Surrogate-model predictions for known or invented materials (not calculations)

When BiAlSnTaOx glass (Bi:Al:Sn:Ta = 48:21:21:10) is calculated with ML-r²SCAN+rVV10 (remark: a learned potential made the glass), the modulus of elasticity is 74 GPa. When trigonal MgSeS (P-3m1) is calculated with ML-r²SCAN+rVV10, the hole effective mass mp* is 0.95 m_e. We ran ML-r²SCAN with HSE06 band edges on an antimony vacancy defect in trigonal Ca3Ga3SbSi2O14 (P321) (remark: further charges may be stable) and found that its (0/+) thermodynamic transition level above the valence band edge is 1.66 eV. When a film of Pt3Ru on amorphous HfSiO4, with 2 O/nm² at the interface is calculated with ML-r2SCAN (remark: a learned potential made the glass), the rigid work of separation is 1.10 J/m².